Estimates for ideal, clean interfaces

formula, method, remark, work of separation [J/m²]
R-3m MgAl2Se4(0001) on I4/mmm Sr3Ti2O7(001), surrogate r²SCAN+rVV10, -, 0.3
R-3m PdCoO2(01-12) on Pmc21 ScAlN2(010) [wurtzite (10-10)], surrogate r²SCAN+rVV10, this method failed a lab check: work of separation, 1.7
SrIn2O4(001)/ThSiO4(110) interface, surrogate r²SCAN+rVV10, -, 1.5
Mo2C(010)/Na(110) interface, surrogate r²SCAN+rVV10, -, 1.7
Tl(10-10)/LaCuO3(01-12) interface, surrogate r²SCAN+rVV10, -, 2.4
P42/mnm TaO2(100) on R-3c AlF3(01-12), surrogate r²SCAN+rVV10, this method failed a lab check: work of separation, 1.6
IrGe4(0001)/ZnTe(110) interface, surrogate r²SCAN+rVV10, this method failed a lab check: work of separation, 0.8
Pm-3m LiTl(110) on I4/mcm CuAl2(110), surrogate r²SCAN+rVV10, -, 1.4
Fe4N(111)/Ti6O(0001) interface, surrogate r²SCAN+rVV10, -, 5.4
TaN(10-10) (P-6m2)/CuBr(100) interface, surrogate r²SCAN+rVV10, this method failed a lab check: work of separation, 0.7
TeO2(101)/ScVO4(110) interface, surrogate r²SCAN+rVV10, -, 0.6
VB(111)/TaNi3(100) interface, surrogate r²SCAN+rVV10, -, 4.7
HfSi(110)/TaSi2(10-10) interface, surrogate r²SCAN+rVV10, -, 3.5
TaB(010)/Cu(111) interface, surrogate r²SCAN+rVV10, -, 4.2
ZrN(100)/TiCoSb(110) interface, surrogate r²SCAN+rVV10, this method failed a lab check: work of separation, 1.9
TaP(103)/CoGe2(201) interface, surrogate r²SCAN+rVV10, -, 2.3
Fm-3m DyH2(111) on I4/mmm NbPd3(101), surrogate r²SCAN+rVV10, -, 2.8
ZnGeAs2(101)/Cu2ZnGeSe4(101) interface, surrogate r²SCAN+rVV10, -, 1
CoSn2(110)/NdHg(111) interface, surrogate r²SCAN+rVV10, -, 2.6
Bi2MoO6(110)/KH(100) interface, surrogate r²SCAN+rVV10, -, 0.7
Sb(01-15)/TmAu(111) interface, surrogate r²SCAN+rVV10, -, 2
NbIr(100)/Zr3Ge(100) interface, surrogate r²SCAN+rVV10, -, 5.1
TiRe(100)/rhombohedral GeTe(11-20) interface, surrogate r²SCAN+rVV10, this method failed a lab check: work of separation, 3.3
V3Sn(110)/Nb5Se4(100) interface, surrogate r²SCAN+rVV10, -, 3.2